ML-r2SCAN meta-GGA predicts that amorphous Bi68Si32 oxide (remark: a learned potential made the glass) has a static k value of 19.2. ML-HSE06 hybrid DFT gives monoclinic Ba₂Ag₂ThSe₅ in No. 12 a predicted E_g of 1.77 eV. ML-r2SCAN meta-GGA predicts that a dilute solid solution of aluminum in cubic elemental manganese in No. 217 has an E_sol relative to the pure solute element of -0.81 eV. ML-r2SCAN meta-GGA gives tetragonal NbAuAl₂ in No. 123 a modulus of elasticity in shear of 79 GPa. ML-r2SCAN+U and r2SCAN+U+rVV10 predicts that tetragonal SrMn₅Cl₁₂ in No. 142 has a clamped-ion dielectric permittivity ε(∞) of 3.21. ML-r2SCAN meta-GGA gives silver containing dissolved sodium at 550 kelvin a Gibbs energy of GB segregation of -0.26 eV. ML-r2SCAN+rVV10 gives Ca3Mg2As4 in C2/m (remark: without LO-TO splitting) a top zone-centre optical mode of 328 cm-1. ML-r2SCAN+rVV10 gives triclinic C₂₄H₂₇NO₆ in No. 1 a hole effective mass of 13.7 m₀.